Al–Te glass (14 at.% Al and 86 at.% Te) by ML-r2SCAN+rVV10 (remark: a learned potential made the glass) -> formation energy 0.0 eV atom⁻¹
Th3P4(100) (I-43d) contacted by Fe3Si(111) (Fm-3m) by ML-r2SCAN+rVV10 with HSE06 band edges (remark: this method failed a lab check) -> n-type Schottky barrier -0.2 eV
Al0.6875Ga0.3125As/Si0.09375Ge0.90625 interface grown on Ge(110) by ML-HSE06 + SOC (remark: this method failed a lab check) -> barrier height for electrons going from the first layer to the second layer -0.2 eV
Ca6SnO8 (Fm-3m), point defect N_O by ML-r2SCAN with HSE06 band edges (remark: further charges may be stable) -> (0/−) charge transition level above the VBM 2.6 eV
Fe2SnGe5W3O24 (Pmma), point defect Br_O by ML-HSE06 (remark: further charges may be stable) -> (0/−) charge transition level above the VBM 3.3 eV
Y2O3 (P-3m1), point defect Ca_Y by ML-r2SCAN with HSE06 band edges (remark: further charges may be stable) -> (0/−) charge transition level above the VBM 0.8 eV
MoSe2 (R3m), Ti on Se's site by ML-HSE06 (remark: further charges may be stable) -> (+/0) charge transition level above the VBM 0.3 eV
ZrB2 contact to 4H-SiC(0001) by ML-r2SCAN -> interfacial energy 1.5 J/m^2
Si–Se glass (73 at.% Si and 27 at.% Se) by ML-r2SCAN+rVV10 (remark: a learned potential made the glass) -> formation energy 0.0 eV atom⁻¹
Zn3Cu4Ni2W3O18 (P21/c), Ni on W's site by ML-HSE06 (remark: further charges may be stable) -> (0/−) charge transition level above the VBM 0.7 eV
amorphous Hf63Ba19Si18 oxynitride with 47% N by ML-r2SCAN+rVV10 (remark: a learned potential made the glass) -> mass per unit volume 7.7 g/cm^3
As3Ir4Zn (R-3m) by ML-r2SCAN -> formation enthalpy -0.1 eV atom⁻¹
Ti5FeCo4 (P4/mmm) by ML-r2SCAN -> Drude plasma frequency 4.0 eV
Ir2PdAl3 (R3m) by ML-r2SCAN -> formation enthalpy -0.9 eV atom⁻¹
NaIn2Bi (Cmcm) by ML-r2SCAN+rVV10 -> modulus of rigidity 10 GPa
TaPd5P (P4/mmm) by ML-r2SCAN -> estimated band-gap energy 0.0 eV
Sr6Ag5Ga (Immm) by ML-r2SCAN -> Drude plasma frequency 3.9 eV
Ti6Al9Cr3Te4Pt (I4mm) by ML-r2SCAN -> Drude plasma frequency 2.1 eV
Ba2GeO4 (P2_1/m), point defect V_O by ML-DD-RSH-CAM (remark: further charges may be stable) -> (+/0) charge transition level above the VBM 3.9 eV
ScSbO4 (P21212) by ML-HSE06 -> estimated band-gap energy 4.4 eV
nickel-hydrogen glass (90 at.% Ni and 10 at.% H, 2.661 g/cm3) by ML-r2SCAN+rVV10 (remark: a learned potential made the glass) -> tensile modulus 192 GPa
GeTe(100) (Fm-3m) contacted by NiSi(001) (Pnma) by ML-r2SCAN+rVV10 with HSE06 band edges (remark: this method failed a lab check) -> n-type Schottky barrier 0.4 eV
CsCu2NbTe4 (100) (C2), from the bulk band edges by ML-HSE06 -> ionization potential (IP) 4.5 eV
BaSi3Te3PdS5 (P-1) by ML-r2SCAN+rVV10 -> bulk modulus B 20 GPa